{"formula": "melt-quenched amorphous B2O3-SiO2-Al2O3-ZrO2 (molar ratio 39.6:32.8:9.7:17.9)", "xc": "ML-r2SCAN+rVV10", "remark": "a learned potential made the glass", "gravimetric density [g/cm3]": 2.5}
{"formula": "amorphous Zr66La25Bi9 oxide", "xc": "ML-r2SCAN+rVV10", "remark": "a learned potential made the glass", "gravimetric density [g/cm3]": 6.0}
{"formula": "amorphous Hf55Pt31Sc14 oxide", "xc": "ML-r2SCAN+rVV10", "remark": "a learned potential made the glass", "gravimetric density [g/cm3]": 8.5}
{"formula": "melt-quenched amorphous Ta2O5-SiO2 (molar ratio 96.1:3.9)", "xc": "ML-r2SCAN+rVV10", "remark": "a learned potential made the glass", "gravimetric density [g/cm3]": 7.4}